non-crystalline Y0.93Al0.07O1.5 / ML-r²SCAN+rVV10 (remark: a learned potential made the glass) / formation energy per atom: -3.8 eV per atom